Estimated by a model fitted to DFT

TiSi2(021) (Cmcm) on a cubic Ir(111) substrate by ML-r²SCAN+rVV10 -> interface separation energy 4.63 J m⁻²